ML estimates.

We ran ML-PBEsol on a (301)-oriented surface of Tm₂MgGa₂ [P4/mbm] and found that its work function is 3.74 eV. When Ce_Br in AlNSeBr₃ [I4₁22] (under the most favorable growth conditions for the defect) is calculated with ML-r²SCAN with HSE06 band edges (remark: further charges may be stable), the formation energy ΔE_f with the Fermi level at the center of the bandgap is 3.87 eV. When Sr₅Nb₂ZnC₂N₁₀ [Cmc2₁] is calculated with ML-r2SCAN, the estimated energy gap is 2.04 eV. We ran ML-DD-RSH-CAM on V_O in Y₂Hf₂O₅S₂ [I4/mmm] (remark: further charges may be stable) and found that its (+/0) defect level above the top of the valence band is 2.32 eV.